Output of a DFT surrogate:

Calculations on Ba₁₂TiBe₆AlGe₄ (space group R3̄m, rhombohedral) with ML-DFT (r2SCAN) yield a plasmonic quality −ε1/ε2 at 633 nm of 0.02.
Calculations on HfZrPd₆ (space group P6₃/mmc, hexagonal) with ML-DFT (r2SCAN) yield a plasmonic quality −ε1/ε2 at 633 nm of 0.00.
Calculations on NdMgPd₄ (space group F4̄3m, cubic) with ML-DFT (r2SCAN) yield a plasmonic quality −ε1/ε2 at 633 nm of 0.20.
With ML-DFT (r2SCAN), we obtain for Y₂Zn₁₆Ni₁₁Sb₃Rh₃ (space group P3m1, trigonal) a plasmonic quality −ε1/ε2 at 633 nm of 0.28.
With ML-DFT (r2SCAN), we obtain for Pd₃Cu₂Ag₂ (space group C2/m, monoclinic) a plasmonic quality −ε1/ε2 at 633 nm of 0.47.
Calculations on SrErGa8Ag4Au4 (space group P63mc) with ML-DFT (r2SCAN) yield a plasmonic quality −ε1/ε2 at 633 nm of 0.40.
Calculations on NaV2Ge2 (space group I4/mmm) with ML-DFT (r2SCAN) yield a plasmonic quality −ε1/ε2 at 633 nm of 0.03.
Calculations on La₄RuAu₃ (space group Pm, monoclinic) with ML-DFT (r2SCAN) yield a plasmonic quality −ε1/ε2 at 633 nm of 0.17.
With ML-DFT (r2SCAN), we obtain for InIrSi (space group Pnma) a plasmonic quality −ε1/ε2 at 633 nm of 0.11.
Calculations on TiTmRh₂ (space group P4/mmm, tetragonal) with ML-DFT (r2SCAN) yield a plasmonic quality −ε1/ε2 at 633 nm of 0.05.
With ML-DFT (r2SCAN), we obtain for Ca₃Pd₃Mn (space group Cmcm, orthorhombic) a plasmonic quality −ε1/ε2 at 633 nm of 0.47.
Calculations on PdCu₂Au (space group F4̄3m, cubic) with ML-DFT (r2SCAN) yield a plasmonic quality −ε1/ε2 at 633 nm of 0.62.
With ML-DFT (r2SCAN), we obtain for LaMg₇Ni₅ (space group Imm2, orthorhombic) a plasmonic quality −ε1/ε2 at 633 nm of 0.36.
Calculations on Sr12Y7Zn7 (space group Cm) with ML-DFT (r2SCAN) yield a plasmonic quality −ε1/ε2 at 633 nm of 0.48.
With ML-DFT (r2SCAN), we obtain for Y₆PtAs₂S₃ (space group C2/m, monoclinic) a plasmonic quality −ε1/ε2 at 633 nm of 0.03.
With ML-DFT (r2SCAN), we obtain for ZrRh (space group Pm-3m) a plasmonic quality −ε1/ε2 at 633 nm of 0.39.
Calculations on Ba₂Ni₃CuSb₄ (space group P4̄m2, tetragonal) with ML-DFT (r2SCAN) yield a plasmonic quality −ε1/ε2 at 633 nm of 0.08.
Calculations on CaGa₄FeNi₃Sn₂ (space group P4̄2₁m, tetragonal) with ML-DFT (r2SCAN) yield a plasmonic quality −ε1/ε2 at 633 nm of 0.18.
Calculations on Sr2Fe4NiPt (space group Amm2) with ML-DFT (r2SCAN) yield a plasmonic quality −ε1/ε2 at 633 nm of 0.15.
With ML-DFT (r2SCAN), we obtain for Sr₂Zr₆GaSb₂As₃Pd₄ (space group P4̄m2, tetragonal) a plasmonic quality −ε1/ε2 at 633 nm of 0.00.
With ML-DFT (r2SCAN), we obtain for Sr2In3Ga (space group Cm) a plasmonic quality −ε1/ε2 at 633 nm of 0.01.
Calculations on Li2Y5Ag2Te3S2 (space group R3m) with ML-r2SCAN+rVV10 yield a plasmonic quality −ε1/ε2 at 633 nm of 0.03.
Calculations on ScHf₂Ni₂ (space group C2/m, monoclinic) with ML-DFT (r2SCAN) yield a plasmonic quality −ε1/ε2 at 633 nm of 0.08.
Calculations on SrSc₂Ir₉ (space group R3̄m, rhombohedral) with ML-DFT (r2SCAN) yield a plasmonic quality −ε1/ε2 at 633 nm of 0.22.